Machine-learning estimates, not calculations

Q: What does ML-estimated r2SCAN+rVV10 give for P-3m1 PtS2(0001) on R-3m Bi2Te2S(0001)?
A: The work of separation is 0.27 J/m².